the Cu3Au(111)/ML ZrS3 junction was studied in ML-r2SCAN+rVV10, where its work per unit area to rigidly separate the interface equals 1.1 J/m².
Within ML-r2SCAN+rVV10, amorphous Ge23As26Te39In12 (remark: a learned potential made the glass) is found to have an E-modulus of 29 GPa.
Within ML-r²SCAN, Pt4Au5P in No. 111 is found to have a ħω_p of 4.9 eV.
Within ML-r2SCAN+rVV10, SrCa4Se5 in C2/m is found to have a shear modulus of 36 GPa.
the PdTe2/ML phosphorene junction was studied in ML-r2SCAN+rVV10, where its work per unit area to rigidly separate the interface equals 0.3 J/m².
Within ML-r2SCAN with hybrid band edges, the Ge0.7Y0.3O1.85/Ge insulator-semiconductor interface (remark: a learned potential made the glass; this method failed a lab check) is found to have a ΔEc (barrier for electrons) of 1.6 eV.
Nd3AlSe6 in No. 36 was studied in ML-HSE (remark: 4f levels left out), where its estimated band gap equals 2.5 eV.
Within ML-r2SCAN+rVV10, a film of CaS(100) on K2Te(111) (remark: this method failed a lab check) is found to have an interfacial work of separation of 0.3 J/m².
CaNi2SnGe in No. 129 was studied in ML-r²SCAN, where its shear modulus equals 38 GPa.
Within ML-r²SCAN, the B–Hf antisite pair in HfTcB2 in No. 62 (charge: 0) is found to have a ΔE for site exchange of a nearby atom pair of 7.6 eV.
Within ML-r2SCAN+rVV10, a-Ge19Si39Se42 (remark: a learned potential made the glass) is found to have an E-modulus of 42 GPa.
Within ML-r2SCAN+rVV10 with HSE06 band edges, a B_i center in In2BF5 in No. 15 (remark: further charges may be stable) is found to have a (0/-) charge transition level above the VBM of 1.9 eV.
C14H15NO2S2 in No. 4 was studied in ML-HSE, where its estimated band gap equals 4.0 eV.
Within ML-r²SCAN, InNb3(AsO4)6 in No. 146 is found to have a high-frequency dielectric constant ε∞ of 3.5.
Within ML-r2SCAN+rVV10, a-C39H23Ge27O11 (mass density 2.338 g cm⁻³) (remark: a learned potential made the glass) is found to have a formation energy per atom of -0.1 eV/atom.
Within ML-r²SCAN, amorphous Mo73Si22Y5 (remark: a learned potential made the glass) is found to have a mass density (ρ) of 8.4 g cm⁻³.
Within ML-r²SCAN, EuAl6Pb2S12 in No. 182 is found to have a formation energy from the elements of -1.3 eV/atom.
amorphous Ge25Lu61Se14 was studied in ML-r2SCAN+rVV10 (remark: a learned potential made the glass), where its mass density (ρ) equals 10.0 g cm⁻³.
Within an ML model of a dielectric-dependent hybrid + SOC, the interface of β-AlxIn1−xGaO3 (x = 0.5) with β-Al0.25In0.5Ga1.25O3 grown on β-AlGaO3(001) (remark: this method failed a lab check) is found to have a conduction band lineup (β-Al0.25In0.5Ga1.25O3 measured from β-Al0.5In0.5GaO3) of -0.2 eV.
amorphous 96SiO2·4GeO2 was studied in ML-r²SCAN (remark: a learned potential made the glass), where its low-frequency dielectric constant equals 3.8.
Within ML-r²SCAN, amorphous Ta69Ba17Zr14 oxide (remark: a learned potential made the glass) is found to have a low-frequency dielectric constant of 18.
Pm-3m LaPd3(110) on R-3m RbTmO2(0001) was studied in ML-r2SCAN+rVV10 with HSE06 band edges (remark: this method failed a lab check; 4f levels left out), where its electron injection barrier equals 4.2 eV.
Within ML-r²SCAN, crystalline HfAlN2 on amorphous ZrO2 with 7 O/nm² between them (remark: a learned potential made the glass; this method failed a lab check) is found to have an eWF of 4.2 eV.
Within ML-r²SCAN, a neutral Se vacancy in TiSiSe in P4/nmm (Se-rich) is found to have a formation energy E_f of 3.3 eV.
Within ML-r²SCAN, Ti29N35 in No. 2 is found to have a ħω_p of 2.2 eV.
C on P's site in HgGa4P4Se in R3m (in the growth that favours it most) was studied in ML-r2SCAN with HSE06 band edges (remark: further charges may be stable), where its formation energy ΔEf with the Fermi level at the center of the bandgap equals 2.2 eV.
the interface of PbHfxTi1−xO3 (x = 0.25) with CaSnO3 grown on CaTiO3(001) was studied in an ML model of a dielectric-dependent hybrid + SOC (remark: this method failed a lab check), where its conduction band lineup (CaSnO3 measured from PbHf0.25Ti0.75O3) equals 1.1 eV.
Within ML-HSE, Sr on F's site in SrAlF5 in P212121 (remark: further charges may be stable) is found to have a (+/0) charge transition level above the VBM of 7.8 eV.
a-Si62Y25Zr13 was studied in ML-r²SCAN (remark: a learned potential made the glass), where its formation energy per atom equals -0.5 eV/atom.
Within ML-r²SCAN, Ba4ZnSnNb2O12 in R-3m is found to have an estimated band gap of 3.6 eV.
Within ML-r2SCAN with hybrid band edges, the ZrxTi1−xO2 (x = 0.9)/ML MoS2 insulator-semiconductor interface (remark: a learned potential made the glass; this method failed a lab check) is found to have a ΔEc (barrier for electrons) of 1.6 eV.
Within ML-r²SCAN, Fe5Ga2Al in I4/mmm is found to have a ħω_p of 4.5 eV.